Output of a DFT surrogate for known or invented materials (not calculations)

Calculations on rhombohedral IrF3(0001) on cubic AlP(110) with ML-r2SCAN+rVV10 with HSE06 band edges yield a band offset VBM(film) − VBM(substrate) of -0.4 eV.